# Output of a DFT surrogate for materials that may not exist

[ML-hybrid DFT (HSE06)] Sr2Sn3O8(100) surface (space group No. 12), from the bulk band edges: IP = 4.34 eV
[ML-DFT (r2SCAN)] crystalline Zr3Pb on amorphous SiO2 (remark: a learned potential made the glass): work of separation W_sep without relaxation = 1.96 J/m²
[ML-DFT (r2SCAN)] Zn7Ga11Rh3Au2(21-1) surface (space group No. 10): WF = 4.42 eV
[ML-DD-RSH-CAM with spin-orbit coupling] Bi6TiO8(SbO4)2 (space group C2): predicted electronic band gap = 4.17 eV
[ML-hybrid DFT (HSE06)] Co2Mn4O11 (space group P-1): predicted electronic band gap = 2.40 eV
[ML-DFT (r2SCAN)] Nb3Cd on amorphous HfO2 (remark: a learned potential made the glass): work of separation W_sep without relaxation = 1.52 J/m²
[ML-DFT (r2SCAN)] Mg2CuFeO3S (space group P4/nmm), neutral S vacancy, S-rich: ΔEf = 2.72 eV
[ML-r²SCAN+U, with HSE06's ε∞] KSiON (space group Ima2): static k value = 7.6
[ML-DFT (r2SCAN)] SrCa2Cu3O6(110) surface (space group No. 142): specific surface energy = 1.14 J/m²
[ML-r²SCAN+rVV10 with HSE06 band edges] TeO2 (space group No. 166), fluorine substitutional on oxygen (remark: further charges may be stable): (+1/0) thermodynamic transition level above the valence band edge = 2.32 eV
[ML-DFT (r2SCAN)] TiCu contact on GaAs(110): interfacial energy σ = -0.07 J/m²
[ML-DFT (r2SCAN)] BaCa2CdS4 (space group No. 65): B0 = 57 GPa